Source of all values: a machine-learned model estimating the named method's output, not calculations or measurements. Some random noise has been added.

For the V_O defect as a nearest neighbour of the Cl_O substitutional defect in Sc2O3, we find the ML-estimated HSE06 neutral-state binding energy to be -0.28 eV.
In the case of Ag(111) on Ta-ended tungsten carbide-type TaN(10-12) with 6.4 atoms of Mg per square nanometre trapped beneath the film (remark: not checked against measurements), the separation energy per unit area (after relaxation, impurity kept on the side that minimizes the energy) from ML-estimated r2SCAN is about 2.0 J/m2.
Our ML-estimated r2SCAN estimate of the best-site segregation energy (interface minus semiconductor interior) for the YPd3/Si(001) interface with the C_i defect (remark: an idealized interface) is -2.6 eV.
Going by ML-estimated r2SCAN, the relaxed work of adhesion for an overlayer of W(110) on rock salt-type TaN(110) with 12.2 atoms/nm² of F at the buried interface (remark: not checked against measurements) should be about 0.2 J/m².
Within the ML-estimated HSE06 approximation, the pair binding energy (energy of the isolated neutral defects minus that of the neutral pair) for the nearest-neighbour configuration of Cr at an interstitial site and the N-on-O substitution in θ-Al2O3 takes the value 5.07 eV.
The ML-estimated r2SCAN data give the interfacial segregation energy (energy at the preferred interface site, taking the semiconductor interior as zero) for the Ge_Si substitutional defect where Ba meets Si(001) (remark: an idealized interface) as -0.5 eV.
The value we adopt for the ML-estimated r2SCAN separation energy per unit area (after relaxation, impurity kept on the side that minimizes the energy) of an interface holding S at an areal density of 3.7 nm^-2 between In(101) and scheelite-type BaWO4(001) (remark: not checked against measurements) is about 0.35 J/m2.
The value we adopt for the ML-estimated HSE06 binding energy (drop in energy from two distant neutral defects to one neutral pair) of Hf at an interstitial site in the first coordination shell of a single Pt atom replacing Ce in fluorite CeO2 is 4.22 eV.
Method: ML-estimated r2SCAN+rVV10; property: film-substrate work of separation (including relaxation, with the impurity remaining on the surface where it is more stable); structure: the Sn(100)/Mo2N(101) (anti-anatase structure) boundary decorated with P at a coverage of 3/4 ML (remark: this method has passed no lab check, and failed one on pairs that react); value: about 0.7 J/m2.
For the B interstitial placed at the LuSi-on-SiGe(001) interface (remark: an idealized interface), the dopant segregation energy (positive if the dopant prefers the semiconductor interior to every interface site) at the ML-estimated r2SCAN level of theory is -3.16 eV.
According to ML-estimated r2SCAN, the relaxed work of separation (impurity left on the energetically preferred surface) for a film of In(101) on Al-ended V2AlC(0001) (211 MAX structure) with an amount of S equivalent to 0.86 ML at the interface (remark: not checked against measurements) equals about 0.30 J/m².
With ML-estimated HSE06, the pair binding strength (energy by which the neutral pair lies below its separate neutral constituents) for ZrSiO4 (I41/amd) containing Au occupying one Si site and Au occupying one Si site as nearest neighbours is 1.9 eV.
The pair dissociation energy (energy needed to split the neutral pair into isolated neutral defects) that ML-estimated HSE06 assigns to Zr substituting for La next to H substituting for O in rhombohedral LaAlO3 is 2.0 eV.
